Calculated results with some random noise added

The N_O-Y_Hf pair in baddeleyite-type HfO2 was studied in approximate HSE06, where its +4/+3 ionization level above the VBM equals 0.67 eV.